Estimates for ideal, clean interfaces

NaLuS₂(101̄4) with a Cu₂ZnSnS₄(100) overlayer by ML-predicted r²SCAN+rVV10 => work of separation 0.4 J/m²
C2/c SnNb2O6(001) on R-3 ZnGeO3(0001) by ML-predicted r²SCAN+rVV10 => work of separation 0.8 J/m²
SiC(110) [F4̄3m] with a Gd₂O₃(110) overlayer by ML-predicted r²SCAN+rVV10 => work of separation 2.1 J/m²
BaO(001)–RuAl(110) interface by ML-predicted r²SCAN+rVV10 (remark: this method failed a lab check: a work of adhesion's change between two substrates) => work of separation 0.9 J/m²
LiPb(101̄1) with a TiSe₂(0001) overlayer by ML-predicted r²SCAN+rVV10 => work of separation 1.2 J/m²
Ta₂Si(101) with a HfN(100) overlayer by ML-predicted r²SCAN+rVV10 => work of separation 3.2 J/m²
Nb₃B₄(001) with a Mo₃Si(110) overlayer by ML-predicted r²SCAN+rVV10 => work of separation 4.6 J/m²
LaGa₂(101̄2) with a CoGa₃(001) overlayer by ML-predicted r²SCAN+rVV10 => work of separation 2.5 J/m²
Hf₂S(0001) with a NdMg₂(110) overlayer by ML-predicted r²SCAN+rVV10 => work of separation 2.6 J/m²
HfC(110)–Sr(111) interface by ML-predicted r²SCAN+rVV10 (remark: this method has passed no lab check, and failed one on pairs that react) => work of separation 2.7 J/m²
Pa-3 MgSe2(100) on Fm-3m KH(100) by ML-predicted r²SCAN+rVV10 => work of separation 0.4 J/m²
Mo₂N(001) with a SrGa₄(103) overlayer by ML-predicted r²SCAN+rVV10 => work of separation 2.3 J/m²
Ni₃C(011̄2) with a TiRu(110) overlayer by ML-predicted r²SCAN+rVV10 => work of separation 4.6 J/m²
In(110) with a SrSn(010) overlayer by ML-predicted r²SCAN+rVV10 => work of separation 0.9 J/m²
P6/mmm LaZn5(0001) on C2/m NbSb2(10-1) by ML-predicted r²SCAN+rVV10 => work of separation 1.8 J/m²
CuAl₂(110) with a Nb₃Te(111) overlayer by ML-predicted r²SCAN+rVV10 => work of separation 3.3 J/m²
Fm-3m Pt(111) on C2/m Ni3Sn4(20-1) by ML-predicted r²SCAN+rVV10 => work of separation 3.2 J/m²
BiTaO₄(010) with a Zr₂InN(0001) overlayer by ML-predicted r²SCAN+rVV10 (remark: this method failed a lab check: work of separation) => work of separation 2.5 J/m²
Nb₃B₂(110) with a Mo(110) overlayer by ML-predicted r²SCAN+rVV10 => work of separation 6.7 J/m²
PtP₂(100) with a GaAs(100) overlayer by ML-predicted r²SCAN+rVV10 => work of separation 1.9 J/m²
TlInTe₂(100) with a HoRh(111) overlayer by ML-predicted r²SCAN+rVV10 (remark: this method failed a lab check: work of separation) => work of separation 1.9 J/m²
tetragonal GeO₂(110) with a CoGa(110) overlayer by ML-predicted r²SCAN+rVV10 (remark: this method failed a lab check: work of separation) => work of separation 1.1 J/m²
Bi₂Ru₂O₇(100) with a Nb₃Al₂C(100) overlayer by ML-predicted r²SCAN+rVV10 => work of separation 4.8 J/m²
P6/mmm ScB2(10-11) on I4/mmm NbPd3(101) by ML-predicted r²SCAN+rVV10 => work of separation 4 J/m²
YPd₃(100) with a cubic TaN(100) overlayer by ML-predicted r²SCAN+rVV10 => work of separation 2.9 J/m²
LaGaO₃(100) with a Ti₅Al₂C₃(0001) overlayer by ML-predicted r²SCAN+rVV10 (remark: this method failed a lab check: work of separation) => work of separation 3.6 J/m²
P213 PdGa(100) on P63mc MgTe(11-20) by ML-predicted r²SCAN+rVV10 (remark: this method failed a lab check: work of separation) => work of separation 0.8 J/m²
Rh(111) with a 1T'-MoTe₂(001) overlayer by ML-predicted r²SCAN+rVV10 => work of separation 1.8 J/m²
Nb₃B₂(111) with a Nb₂Se(001) overlayer by ML-predicted r²SCAN+rVV10 => work of separation 3 J/m²
β-gallia-structured Al₂O₃(100)–Ba(110) interface by ML-predicted r²SCAN+rVV10 (remark: this method failed a lab check: a work of adhesion's change between two substrates) => work of separation 0.5 J/m²
HgPo(100) with a Nb₃Pt(100) overlayer by ML-predicted r²SCAN+rVV10 => work of separation 2.6 J/m²
P4/mmm CuAu(001) on P213 CoSi(100) by ML-predicted r²SCAN+rVV10 => work of separation 3.3 J/m²